Estimates for ideal, clean interfaces

{"formula": "bcc Mo(100) on monoclinic TaON(100)", "xc": "surrogate r2SCAN+rVV10", "remark": "this method failed a lab check: work of separation", "work of interfacial separation [J/m2]": 2.6}
{"formula": "rhombohedral LaCuO3(11-20) on orthorhombic MoO3(100)", "xc": "surrogate r2SCAN+rVV10", "remark": "this method failed a lab check: work of separation", "work of interfacial separation [J/m2]": 0.3}
{"formula": "tetragonal Fe2B(101) on rhombohedral MgCN2(01-12)", "xc": "surrogate r2SCAN+rVV10", "remark": "this method failed a lab check: work of separation", "work of interfacial separation [J/m2]": 0.9}
{"formula": "rutile RuO2(110) on cubic InSb(100)", "xc": "surrogate r2SCAN+rVV10", "remark": "this method failed a lab check: work of separation", "work of interfacial separation [J/m2]": 1.8}
{"formula": "monoclinic Pd5B2(201) on rhombohedral BiFeO3(11-20)", "xc": "surrogate r2SCAN+rVV10", "remark": "this method failed a lab check: work of separation", "work of interfacial separation [J/m2]": 1.8}
{"formula": "hexagonal WS2(0001) on zircon-type HfSiO4(101)", "xc": "surrogate r2SCAN+rVV10", "work of interfacial separation [J/m2]": 0.5}
{"formula": "P63/mmc C(0001) on R-3m Bi2Te2Se(0001)", "xc": "surrogate r2SCAN+rVV10", "remark": "this method failed a lab check: work of separation", "work of interfacial separation [J/m2]": 0.3}
{"formula": "PbFCl-type NdSF(001) on tetragonal Bi2O2Se(112)", "xc": "surrogate r2SCAN+rVV10", "work of interfacial separation [J/m2]": 0.5}
{"formula": "GeO2(0001) (quartz type)–Al(001) interface", "xc": "surrogate r2SCAN+rVV10", "remark": "this method failed a lab check: a work of adhesion's change between two substrates", "work of separation (WoS) [J/m2]": 0.3}
{"formula": "cubic Cs2PbCl6(110) on γ-Sr2GeSe4(100)", "xc": "surrogate r2SCAN+rVV10", "work of interfacial separation [J/m2]": 0.5}
{"formula": "P63/mmc TaS2(0001) on R-3m KDyS2(0001)", "xc": "surrogate r2SCAN+rVV10", "remark": "this method failed a lab check: work of separation", "work of interfacial separation [J/m2]": 0.4}
{"formula": "thortveitite-type Y2Si2O7(110)–RuAl(110) interface", "xc": "surrogate r2SCAN+rVV10", "remark": "this method failed a lab check: a work of adhesion's change between two substrates", "work of separation (WoS) [J/m2]": 1.1}
{"formula": "hexagonal NbAu2(11-20) on trigonal PtSe2(0001)", "xc": "surrogate r2SCAN+rVV10", "work of interfacial separation [J/m2]": 1.3}
{"formula": "P6422 TaSi2(10-10) on I-42d CuAlS2(101)", "xc": "surrogate r2SCAN+rVV10", "remark": "this method failed a lab check: work of separation", "work of interfacial separation [J/m2]": 1.8}
{"formula": "rhombohedral PdCoO2(0001) on tetragonal CdSnP2(110)", "xc": "surrogate r2SCAN+rVV10", "remark": "this method failed a lab check: work of separation", "work of interfacial separation [J/m2]": 3.3}
{"formula": "R-3m Bi(01-12) on P-421m BaSe3(001)", "xc": "surrogate r2SCAN+rVV10", "remark": "this method failed a lab check: work of separation", "work of interfacial separation [J/m2]": 0.4}
{"formula": "cubic ZrB12(110) on rock-salt InTe(110)", "xc": "surrogate r2SCAN+rVV10", "work of interfacial separation [J/m2]": 1.7}
{"formula": "C2/m In2Ge2O7(110) on P42/mnm MgF2(100)", "xc": "surrogate r2SCAN+rVV10", "work of interfacial separation [J/m2]": 0.8}
{"formula": "antifluorite Rh2P(110) on L12 VIr3(100)", "xc": "surrogate r2SCAN+rVV10", "work of interfacial separation [J/m2]": 4.9}
{"formula": "hexagonal MgB2(0001) on trigonal Rb2PtC2(11-20)", "xc": "surrogate r2SCAN+rVV10", "remark": "this method failed a lab check: work of separation", "work of interfacial separation [J/m2]": 1.3}
{"formula": "cubic Ca(100) on cubic Fe4N(111)", "xc": "surrogate r2SCAN+rVV10", "work of interfacial separation [J/m2]": 2.5}
{"formula": "rutile RuO2(110) on tetragonal TaAs(001)", "xc": "surrogate r2SCAN+rVV10", "work of interfacial separation [J/m2]": 4.2}
{"formula": "Al2O3(100) (β-gallia type)–Al3Sc(111) interface", "xc": "surrogate r2SCAN+rVV10", "remark": "this method failed a lab check: a work of adhesion's change between two substrates", "work of separation (WoS) [J/m2]": 0.4}
{"formula": "tetragonal Hf2Ge(101) on cubic Na2Se(111)", "xc": "surrogate r2SCAN+rVV10", "remark": "this method failed a lab check: work of separation", "work of interfacial separation [J/m2]": 0.7}